Note: every value here is a machine-learned estimate of the named method's result; none was calculated or measured. Some random noise has been added.

Surrogate HSE06 association energy (neutral defects, isolated defects minus complex) for Br on Ge's site next to Ga on Ge's site in diamond-cubic Ge (Fd-3m): about 1.4 eV.
Modelling the Ag(i)–Li(i) pair in beta-Ga2O3 with surrogate HSE06, one finds that the association energy for neutral pair from neutral constituents (positive if bound) is 0.42 eV.
Entry for As incorporated on the Se sublattice next to Hf in an interstitial position in 2H-WSe2: surrogate HSE06 pairing energy (neutral pair from neutral constituents, positive = bound) = 2.18 eV.
With surrogate r²SCAN, the relaxed separation work for the Sn (100)/ZrN (001) (rock salt structure) interface with 9.5 silicon atoms per square nanometre (remark: not checked against measurements) is 0.7 J/m2.
Surrogate r²SCAN puts the segregation energy (final minus initial energy as the dopant leaves the semiconductor interior for the best interface site) for one aluminum atom in an interstitial position where PdAs2 meets Si (100) (remark: an idealized interface) at -2.9 eV.
Surrogate HSE06 predicts the pairing energy (neutral defects, positive = bound) for interstitial Al next to interstitial Pd in zinc-blende SiGe (F-43m, an ordered alloy) to be about 0.6 eV.
Question: For substitutional lithium adjacent to nitrogen in an interstitial position in Ge (germanium), what is the complex binding energy (neutral pair from neutral constituents, energy cost of separating the pair) in surrogate HSE06? Answer: 1.7 eV.
The table lists the surrogate HSE06 pairwise binding energy for the first-neighbour pair formed by the Si_S substitutional defect and substitutional scandium on the Mo site in MoS2 monolayer (remark: all defects neutral) as about 1.0 eV.
For a Cl–Mo defect pair (Cl_i–Mo_i) in bixbyite In2O3 (No. 206), we find the surrogate HSE06 association energy for neutral defects (> 0 is attractive) to be 3.3 eV.
In this work, the segregation energy (final minus initial energy as the dopant leaves the semiconductor interior for the best interface site) for substitutional beryllium on the Si site where Mg meets Si (111) (remark: an idealized interface) at the surrogate r²SCAN level is about -1.26 eV.
Note that the surrogate HSE06 binding energy of the complex (isolated defects minus complex) for neutral pair from neutral constituents for Sn on Ge's site next to interstitial N in zinc-blende SiGe (F-43m, an ordered alloy) is 0.32 eV.
Surrogate r²SCAN interfacial segregation energy for an extra cobalt atom between lattice sites in the interfacial region of Ti/Si (110) (remark: an idealized interface): -2.5 eV.
The surrogate r²SCAN result for the segregation energy (final minus initial energy as the dopant leaves the semiconductor interior for the best interface site) of the arsenic-on-Si substitution at an interface site in the NbRh3/Si (100) stack (remark: an idealized interface) is about -0.7 eV.
